Estimates, from a fitted model

Columns: ML-estimated band gap [electronvolts]; ML-estimated bulk modulus [GPa]
NiC2N2O2 | 3.43, 37.9
Fm-3m Tm0.768B0.192Te | 0.79, 53
SbS | 1.29, 26.8
CaZnCl4 | 6.38, 25.4
Ga1.85Cu0.1Se2.9 | 1.97, 44.9
SbSCl | 2.27, 24.3
Ba4Sb3Se8Br | 1.47, 31.6
BaCaMgSb2 | 0.91, 35.5
YCeCuS3 | 1.60, 67
WO2.69F0.31 | 3.32, 124
F-43m Al8As7P | 2.12, 76
Sr1.79La0.21FeSbO6 | 2.30, 161
PbTe0.42O0.18Se0.35S0.05 | 0.43, 45.3
SbTe0.6Y0.4Rh | 0.59, 111
Cs2Nb6V3Cl24 | 1.22, 24.3
NSrP0.93As0.07O4 | 3.94, 58
K2CoSe2H12O14 Tutton's salt | 3.70, 25.6
In4Se3Te3 | 1.34, 24.6
Ba3Sc2P4S16 | 2.90, 31.3
Li3PSe4 | 2.52, 27.4
Ba2P0.22Bi1.78Se5 | 1.00, 36.7
AlInS3 | 2.85, 36.6
P63mc Zn0.9Co0.1S | 3.17, 76
Cd0.99Ga4P4SeZn0.01 | 2.17, 79
PbBO2Br | 3.91, 41.0
TaH4O3N | 4.14, 42.8
ScCuCa0.01Cl0.08O1.92 | 3.89, 140
I4/mmm Yb1.94Dy0.06CuO4 | 2.30, 143
ZnZrO3 | 5.07, 176
KO4PtV | 1.50, 40.2
HgAg6Se4 | 0.57, 54
P-3m1 K2TiN2 | 2.05, 53